Estimated by a model fitted to DFT

Fm-3m NaBr(110) on Pnma Sr3GeO(100) | ML-predicted r2SCAN+rVV10 | work of separation (WoS) 0.53 J m⁻²
tetragonal NbAs(101) on defect chalcopyrite ZnAl2Te4(100) | ML-predicted r2SCAN+rVV10 (remark: this method failed a lab check: work of separation) | work of separation (WoS) 1.39 J m⁻²
cubic V3Ge(100) on orthorhombic Cs2S3(110) | ML-predicted r2SCAN+rVV10 (remark: this method failed a lab check: work of separation) | work of separation (WoS) 1.05 J m⁻²
TaN(10-11) (P-62m) on cubic Si(110) | ML-predicted r2SCAN+rVV10 (remark: this method failed a lab check: work of separation) | work of separation (WoS) 2.77 J m⁻²
Pm-3m VRh3(111) on Fd-3m Si(100) | ML-predicted r2SCAN+rVV10 (remark: this method failed a lab check: work of separation) | work of separation (WoS) 3.6 J m⁻²
cubic NdSe(100) on trigonal Ac2O3(0001) | ML-predicted r2SCAN+rVV10 (remark: this method failed a lab check: work of separation) | work of separation (WoS) 0.95 J m⁻²
Fm-3m ZrN(100) on P-4m2 InGaAs2(100) [zincblende (110)] | ML-predicted r2SCAN+rVV10 (remark: this method failed a lab check: work of separation) | work of separation (WoS) 1.22 J m⁻²
fcc Cu(100) on tetragonal LuVO4(110) | ML-predicted r2SCAN+rVV10 (remark: this method failed a lab check: work of separation) | work of separation (WoS) 0.86 J m⁻²